Estimated by a model fitted to DFT

Formula  Case  Functional  Binding energy (positive if they attract) (between neutral defects) [eV]
monoclinic HfO2  Hf vacancy adjacent to one N atom in an interstitial position  estimated HSE06  4.99